Rough figures, taken from calculations and perturbed at random

| crystal | symmetry | case | functional | remark | result |
|---|---|---|---|---|---|
| ZrSiO4 | I41/amd | aluminum at a silicon site next to yttrium on the zirconium site | approximate HSE06 | - | -1/-2 level, VBM-referenced 1 eV |
| α-Al2O3 | - | Cl_O-O_i complex | approximate HSE06 | at or just beyond a band edge in HSE06 | ε(-1/-3) above the valence band maximum 8.45 eV |
| ZB GaAs | - | Si at a site normally held by As next to a single Cu atom replacing Ga | approximate HSE06 | Cu_Ga–Si_As can rearrange into a lower defect | transition level above valence band (-2/-3) 0.9 eV |
| bixbyite In2O3 | - | complex of interstitial O and interstitial O | approximate HSE06 | - | transition level above valence band (+1/0) 0.54 eV |